Machine-learning estimates, not calculations

| crystal | space group | case | theory | result |
|---|---|---|---|---|
| monoclinic HfO2 | P21/c | Ta on Hf's site next to Ti on Hf's site | surrogate HSE06 | binding energy (positive if they attract) (Ta_Hf(-1) + Ti_Hf(-1) → Ta_Hf–Ti_Hf(-2)) 0.01 eV |
| h-BN | P6₃/mmc | Ba–vacancy defect pair (Ba_B–V_N) | estimated HSE06 | binding energy (positive if they attract) (Ba_B(+1) + v_N(+1) → Ba_B–v_N(+2)) 3.25 eV |
| HfZrO4 | Pc | Ag on Zr's site next to C on O's site, an ordered alloy | estimated HSE06 | binding energy (positive if they attract) (Fermi level at the conduction band's bottom) -0.89 eV |